C12H19S3O5 (C2) was studied in ML-r2SCAN+rVV10, where its energy separation ΔE to the next valence band equals 0.115 eV. tetragonal Ba<sub>2</sub>CdIn<sub>3</sub>Ag<sub>3</sub>Se<sub>9</sub> (I-42d) was studied in ML-r2SCAN+rVV10, where its energy separation ΔE to the next valence band equals 0.348 eV. Within ML-r²SCAN, Mg2HgCdSe4 (I-42m) is found to have an energy separation ΔE to the next valence band of 0.000 eV. monoclinic BaS<sub>2</sub>F (C2/m) was studied in ML-r²SCAN, where its energy separation ΔE to the next valence band equals 0.471 eV. hexagonal Cs<sub>4</sub>PoSe (P-62m) was studied in ML-r2SCAN+rVV10, where its energy separation ΔE to the next valence band equals 0.003 eV. monoclinic C<sub>9</sub>H<sub>11</sub>FO<sub>3</sub>S (P2<sub>1</sub>/m) was studied in ML-r2SCAN+rVV10, where its energy separation ΔE to the next valence band equals 0.003 eV. rhombohedral ordered Cs<sub>0.5</sub>K<sub>0.5</sub>BH<sub>4</sub> (R-3m) was studied in ML-r²SCAN, where its energy separation ΔE to the next valence band equals 0.007 eV. orthorhombic MgVO<sub>3</sub>Cl (Pnma) was studied in ML-r²SCAN, where its energy separation ΔE to the next valence band equals 0.001 eV.